Rough figures, taken from calculations and perturbed at random

approximate HSE06 predicts that the nearest-neighbour configuration of one Ga atom in place of a host Si atom and a single Ga atom replacing Si in 4H-SiC (space group P63mc) has a binding energy of the -2 complex of -0.63 eV.

approximate HSE06 gives Ta on the Hf site in HfO2 (space group Pca21) a (+1/0) level measured from the valence band maximum of 4.39 eV.